# Predictions of a model fitted to DFT for real and hypothetical materials (not simulated directly)

compound & space group & system & theory & remark & result \\
\hline
Pd$_{4}$Ag$_{3}$Ba$_{2}$Sb & P-4m2 & - & ML-DFT-r2SCAN & - & Young's modulus E 48.3 GPa \\
Ga$_{3}$PtSr$_{2}$ & P-6m2 & - & ML-DFT-r2SCAN & - & mean atomic volume 24.9 Å^3/atom \\
La$_{3}$Ba$_{2}$Si$_{3}$O$_{12}$F & P-1 & - & ML-DFT-r2SCAN & - & elastic tensor component C$_{11}$ 165 GPa \\
Zn$_{3}$Sc$_{4}$MgP$_{4}$Se$_{4}$ & I-42d & selenium-on-phosphorus antisite defect, in the growth regime where the defect forms most readily & ML-r2SCAN with HSE06 band edges & further charges may be stable & energy of formation for net charge 0 with the electron chemical potential at the VBM 0.91 eV \\
Dy$_{5}$La$_{2}$ & R-3m & - & ML-DFT-r2SCAN & - & ε$_{2}$^inter(0.5 eV) 63 \\
AlInCaO$_{4}$ & Cmcm & - & ML-r2SCAN shifted to the HSE06 gap & - & energy at which direct absorption first reaches 1 per micrometre 4.19 eV \\
NbTi$_{2}$Be$_{3}$N$_{6}$ & C2/m & - & ML-DFT-r2SCAN & - & Young's modulus E 414 GPa \\
ZrGe$_{12}$C$_{2}$ & Imma & - & ML-DFT-r2SCAN & - & phonon free energy F$_{ph}$(200 K) 25.4 meV per atom \\
SnZn$_{3}$Ru$_{12}$ & Pmmm & - & ML-DFT-r2SCAN & - & minimum principal-axis bare plasma energy ħω_p,min 3.21 eV \\
Zn$_{0.56}$Ge$_{0.23}$W$_{0.21}$O$_{1.65}$ glass & - & - & ML-r2SCAN with HSE06's shift & a learned potential made the glass; this method failed a lab check & RI at 633 nm 1.915 \\
Ta$_{6}$PbTe$_{8}$ & P-3 & - & ML-DFT-r2SCAN & - & energy of cohesion 4.95 eV per atom \\
SrMn(VO4)2 & C2/m & - & ML-r2SCAN+U shifted to the HSE06 gap & - & direct contribution to the absorption coefficient at 589 nm 0.0 per μm \\